Machine-learning estimates, not calculations

| Formula | Symmetry | System | Method | Remark | Result |
|---|---|---|---|---|---|
| germanium-I | - | vanadium at an interstitial site next to C at an interstitial site | ML-HSE06 | - | complex binding energy for E_F = E_v + E_g/2 (energy cost of separating the pair) 1.68 eV |
| θ-Al2O3 | C2/m | Zr_Al-Mn_i pair | ML-predicted HSE06 | shallow levels aren't counted | transition level above valence band (+2/+1) 3.5 eV |
| wurtzite ZnO | P63mc | Zn monovacancy and Be on the Zn sublattice on neighbouring sites | surrogate HSE06 | - | energy released by the reaction Be_Zn(0) + v_Zn(+1) → Be_Zn–v_Zn(+1) 0.5 eV |
| crystalline InGaZnO4, with Ga and Zn ordered in rows | - | complex of a lutetium atom occupying a zinc site and phosphorus at a gallium site | surrogate HSE06 | - | reaction energy gain for Lu_Zn(+1) + P_Ga(0) → Lu_Zn–P_Ga(+1) 0.32 eV |
| o-HfO2 | Pca21 | complex of Ni substituting for Hf and an O interstitial | ML-predicted HSE06 | shallow levels aren't counted | transition level below conduction band (+2/0) 5.07 eV |
| 2H-AlN | - | Si replacing an Al atom next to an extra, interstitial Fe atom | ML-HSE06 | shallow levels aren't counted | E_C − ε(+3/+2) 5.05 eV |
| beta-Si3N4 | P63/m | complex of germanium replacing a silicon atom and selenium at a nitrogen site | estimated HSE06 | - | energy released by the reaction Ge_Si(0) + Se_N(-1) → Ge_Si–Se_N(-1) 1.9 eV |
| SiC | P63mc | Sn substituting Si and migrating via a Si vacancy in the +1 charge state, 4H | ML-estimated HSE06 | - | hopping barrier for long-range diffusion 6.98 eV |
| fluorite CaF2 | - | nearest-neighbour configuration of Sb substituting for Ca and K at a site normally held by Ca | ML-estimated HSE06 | shallow levels aren't counted | thermodynamic charge transition level (-3/-4) from the valence band 9.09 eV |
| hexagonal La2O3 | P-3m1 | F on O's site next to S on O's site | ML-estimated HSE06 | shallow levels aren't counted | +1/-1 charge-state transition energy above the VBM 4.9 eV |
| ZnSe | F-43m | vacancy-mediated Hf_Zn (V_Zn partner), q = 0, zinc-blende | ML-HSE06 | - | energy barrier for diffusion (excluding formation) 1.67 eV |
| 2H-WS2 | P63/mmc | complex of La replacing a W atom and Nb substituting for W | estimated HSE06 | shallow levels aren't counted | transition level below conduction band (-2/-3) 0.1 eV |
| α-quartz SiO2 | - | K_i-Si_i complex | surrogate HSE06 | shallow levels aren't counted | ε(+3/+1) referenced to the valence band edge 3.3 eV |
| diamond cubic Si | - | nearest-neighbor pair of a Li interstitial and interstitial H | ML-estimated HSE06 | shallow levels aren't counted | energy of the +2/0 transition above the valence band top 0.09 eV |
| LiTaO3 | - | Te_O-V_O pair in the +2 charge state, rhombohedral | ML-predicted HSE06 | - | diffusion barrier 2.82 eV |
| AlAs | - | S_i [0], zinc-blende | ML-predicted r2SCAN | - | kinetic barrier to long-range diffusion 1.3 eV |